Approximate values from a learned model:

Q: What does ML-HSE06 give for ThI₂Cl₂(110) (space group C2/m) (from the bulk band edges)?
A: The ionization energy is 7.4 eV.

Q: What does ML-DD-RSH-CAM give for S(F) in fluorite CaF₂ (remark: further charges may be stable)?
A: The E(0/1−) - E_VBM is 7.2 eV.